Calculated results with some random noise added

compound  symmetry  case  method  binding energy of the -2 complex [eV]
Si2N2O  Cmc21  N at a site normally held by O with the N-on-O substitution as its nearest neighbour  approximate HSE06  -0.77